Within an ML model of the study of a defect (r²SCAN, against HSE06's band edges), the point defect Bi_i in Bi2O6Sr (P-31m) (remark: further charges may be stable) is found to have a defect formation energy at mid-gap under the most favorable growth conditions of 0.34 eV.
Within ML-HSE, Gd2S6Sc2Se6Si3 (Cc) is found to have a predicted bandgap energy of 2.82 eV.
non-crystalline gallium-germanium-antimony-selenium (14 at.% Ga, 7 at.% Ge, 17 at.% Sb and 62 at.% Se) was studied in an ML model of a learned potential, where its mass density (ρ) equals 4.82 g cm⁻³.
NaP2ScSe6 (P-31c) was studied in ML-r²SCAN, where its effective mass of electrons equals 2.9 m0.
Within ML-HSE, Sr3Al2O6 (tristrontium aluminate) (P1) is found to have a high-frequency dielectric constant of 2.90.
Within ML-r²SCAN, Zr dissolved in Ag at 400 K is found to have a grain boundary segregation free energy of -0.19 eV.
The (20-21) surface of Sr2Ca3Si4Sb3Pd9 (P6/mmm) was studied in ML-r²SCAN, where its E_vac − EF equals 3.79 eV.
As2CaRhRu (I-4m2) was studied in ML-r²SCAN, where its formation enthalpy equals -0.79 eV per atom.
Within ML-HSE06 with spin–orbit coupling, ZnTe/Al0.625Ga0.375As on GaAs(001) (remark: this method failed a lab check) is found to have a VBO (first layer relative to the second layer) of 0.66 eV.
Within ML-r²SCAN+rVV10, As3Sb2Te6V4 (C2/m) is found to have a shear modulus of 32.1 GPa.
Within ML-HSE, Ag6CaO4 (Pnna) is found to have a predicted bandgap energy of 1.97 eV.
Within ML-r²SCAN, a stack with a mixed oxide of tantalum (75%) and scandium (25%) between amorphous SiO2 and amorphous HfO2 (remark: a learned potential made the glass; this method failed a lab check; the HfO2 is largely crystalline) is found to have a Vt shift of -0.119 V.
The point defect S_i in In2S3 (indium(III) sulfide) (R-3c) was studied in ML-r²SCAN with HSE06 band edges (remark: further charges may be stable), where its (+/0) defect level above the top of the valence band equals 0.89 eV.
KNbGaSn7W4 (P-43m) was studied in ML-r²SCAN, where its predicted bandgap energy equals 0.00 eV.
Within ML-HSE06 with spin–orbit coupling, the interface of In0.75Ga0.25As0.75Sb0.25 with MgSTe (Te fraction 0.4375), pseudomorphic on GaSb(001) (remark: this method failed a lab check) is found to have a VBO (first layer relative to the second layer) of 1.19 eV.
As3Au5Ge2 (P21) was studied in ML-r²SCAN+rVV10, where its formation enthalpy equals 0.01 eV per atom.
an orthorhombic In4Se3(010)/orthorhombic CaTiO3(100) stack was studied in ML-r²SCAN+rVV10 (remark: this method failed a lab check), where its work of separation (WoS) equals 0.44 J/m².
Within ML-r²SCAN+rVV10, a rhombohedral RbTbS2(0001)/trigonal SiO2(10-10) stack, fit 3 (remark: this method failed a lab check) is found to have a work of separation (WoS) of 0.40 J/m².
Within ML-r²SCAN+rVV10, a stack of two RhNbS4 monolayers (remark: this method failed a lab check) is found to have a reversible work of separation per unit interface area of 0.342 J/m².
Within ML-HSE, Se2SmTe (Cmcm) (remark: 4f levels left out) is found to have a predicted bandgap energy of 0.00 eV.
Within ML-r²SCAN, non-crystalline Si20.2Ta12.9O55.5N11.4 (remark: a learned potential made the glass) is found to have an energy of formation of -2.53 eV per atom.
AgNb8Rh23 (P4/mmm) was studied in ML-r²SCAN, where its formation enthalpy equals -0.51 eV per atom.
Ag3BeLi3O4 (P63mc) was studied in ML-r²SCAN, where its predicted bandgap energy equals 1.27 eV.
Within ML-GW (G0W0 from r²SCAN), AgAl3P2Te2 (Ama2) is found to have a predicted bandgap energy of 1.60 eV.
Within ML-r²SCAN+rVV10, Ga5Fe2O2 (Cc) is found to have a shear modulus of 36.5 GPa.
Within ML-HSE, Cu vacancy in Cu2CdSiTe2S2 (C2) (remark: further charges may be stable) is found to have a (0/−) defect level above the top of the valence band of 0.06 eV.
amorphous In57Na38Al5 oxide was studied in ML-r²SCAN+rVV10 (remark: a learned potential made the glass), where its formation energy E_f equals -1.88 eV per atom.
amorphous silicon magnesium yttrium oxynitride (Mg/(Si+Mg+Y) = 0.36, Y/(Si+Mg+Y) = 0.27, N/(N+O) = 0.4) was studied in an ML model of a learned potential, where its mass density (ρ) equals 3.67 g cm⁻³.
an orthorhombic Bi2TeO6(010)/cubic CdS(100) heterostructure was studied in ML-r²SCAN+rVV10 with HSE06 band edges, where its VBO (film relative to the substrate) equals -0.98 eV.
Y2AgSe (Cmcm) was studied in ML-HSE, where its predicted bandgap energy equals 0.00 eV.
non-crystalline titanium-tungsten-silicon-boron (12 at.% Ti, 6 at.% W, 49 at.% Si and 33 at.% B) was studied in ML-r²SCAN (remark: a learned potential made the glass; the modulus is about 15% above a fully relaxed glass's), where its modulus of elasticity in tension equals 146 GPa.
Within ML-r²SCAN+rVV10, a stack of two BiGe2 monolayers (remark: this method failed a lab check) is found to have a reversible work of separation per unit interface area of 0.360 J/m².